* Sn (Fm-3m), dilute Mg solute: ML-r²SCAN dissolution energy from the elemental solute 0.0 eV
* Nb₄SiC₂P (P6̄m2, hexagonal): ML-r²SCAN predicted VBM–CBM gap 0.0 eV
* CuAu(101) on top of NaF(001) (rock salt structure): ML-r²SCAN+rVV10 (remark: this method failed a lab check) work of separation (WoS) 0.4 J m-2
* amorphous HfSiO₄ with a crystalline WN metal gate: ML-r²SCAN (remark: a learned potential made the glass) unrelaxed interfacial separation energy per unit area 1.4 J m-2
* Sc2ZnGe2 (P2/c): ML-r²SCAN room-temperature resistivity 54 micro-ohm cm
* Cs₁₀Si₁₂Ge₈O₄₅ (C222₁, orthorhombic): ML-r²SCAN (remark: without LO-TO splitting) highest-frequency Γ mode without LO–TO splitting 1137 cm-1
* YB₁₂(110) on top of Mg₄Nb₂O₉(0001): ML-r²SCAN+rVV10 (remark: this method failed a lab check) work of interfacial separation 1.6 J m-2
* Ag₂BaGe₂ (I4/mmm, tetragonal), (001) slab: ML-r²SCAN electron work function 2.8 eV
* YLuO₃ (C2/c, monoclinic): ML-HSE electronic dielectric constant 3.6
* TlLa₃Rb₂ (Pmma, orthorhombic): ML-r²SCAN ωp 1.5 eV
* Pd(001) on top of GaN(112̄0) (wurtzite structure): ML-r²SCAN+rVV10 with HSE06 band edges n-type Schottky barrier height 1.6 eV
* Ga₀.₃₁₂₅In₀.₆₈₇₅As/In₀.₄₃₇₅Ga₀.₅₆₂₅As₀.₁₈₇₅P₀.₈₁₂₅ heterojunction (substrate: GaAs(001)): ML-HSE06+SOC (remark: this method failed a lab check) valence-band edge of In₀.₆₈₇₅Ga₀.₃₁₂₅As above that of In₀.₄₃₇₅Ga₀.₅₆₂₅As₀.₁₈₇₅P₀.₈₁₂₅ 0.6 eV
* LaSmTa2O8 (P21): ML-r²SCAN bulk modulus K 150 GPa
* InNb₈Zr₃N₁₀O₂ (P3m1, trigonal): ML-GGA-PBEsol bulk modulus K 212 GPa
* NbS2 (P-3m1), (0001) surface: ML-rev-vdW-DF2 electron work function 5.5 eV
* Ga₀.₄₃₇₅In₀.₅₆₂₅As/Ga₀.₉₃₇₅In₀.₀₆₂₅Sb heterojunction (substrate: InP(110)): ML-HSE06+SOC (remark: this method failed a lab check) conduction-band edge of In₀.₀₆₂₅Ga₀.₉₃₇₅Sb above that of In₀.₅₆₂₅Ga₀.₄₃₇₅As 0.7 eV
* amorphous SiO2/HfO2 with an oxide layer of 50% Nd and 50% Li: ML-r²SCAN (remark: a learned potential made the glass; this method failed a lab check; the HfO2 is largely crystalline) Vt shift -0.75 V
* LiCeCsS₃ (Cmcm, orthorhombic): ML-HSE predicted VBM–CBM gap 2.4 eV
* C₅H₈Cu₂N₄ (Ibca, orthorhombic): ML-r²SCAN+rVV10 bulk modulus K 24 GPa
* Hg₀.₁₈₇₅Zn₀.₈₁₂₅S₀.₃₇₅Te₀.₆₂₅/InP heterojunction (substrate: AlAs₀.₂₅Sb₀.₇₅(001)): ML-HSE06+SOC (remark: this method failed a lab check) conduction-band edge of InP above that of Hg₀.₁₈₇₅Zn₀.₈₁₂₅S₀.₃₇₅Te₀.₆₂₅ -0.3 eV
* amorphous indium zinc tungsten oxide (Zn/(In+Zn+W) = 0.32, W/(In+Zn+W) = 0.04): ML-r²SCAN+rVV10 (remark: a learned potential made the glass) density (d) 6.6 g/cc
* ZnZrO3 (R3c): ML-HSE06, on the structure from r²SCANh electronic contribution to the relative permittivity at the HSE06 level 4.2
* amorphous Zr–Ta–B–C (45 at.% Zr, 38 at.% Ta, 11 at.% B and 6 at.% C): ML-r²SCAN (remark: a learned potential made the glass) density (d) 10.0 g/cc
* Li2NpCu2Cl6F6 (P321): ML-r²SCAN+U predicted VBM–CBM gap 0.7 eV
* Li impurity in Cu at T = 450 K: ML-r²SCAN Gibbs free energy of grain boundary segregation -0.3 eV
* Zn₂Pt₉Co (P4/mmm, tetragonal): ML-r²SCAN heat of formation -0.3 eV/atom
* AuRuTa₂ (Fm3̄m, cubic), (110) slab: ML-r²SCAN energy of sulfur adsorption with the regularized-restored SCAN (r²SCAN) functional -3.1 eV
* Zn₂Ni₃B (Cmmm, orthorhombic), (010) slab: ML-RPBE DFT (RPBE) adsorption energy for H* -0.2 eV
* amorphous SiO₂ with a crystalline Zr₃ScC₄ metal gate: ML-r²SCAN (remark: a learned potential made the glass; this method failed a lab check) effective metal work function 3.6 eV
* Au₃IrCuZr₃La₈ (P4̄m2, tetragonal): ML-r²SCAN heat of formation -0.4 eV/atom
* La3Ni3In (Cmcm): ML-r²SCAN ωp 2.7 eV
* single-layer SnSe₂ supported on Td-WTe₂: ML-r²SCAN+rVV10 with HSE06 band edges (remark: this method failed a lab check) n-type Schottky barrier height 0.2 eV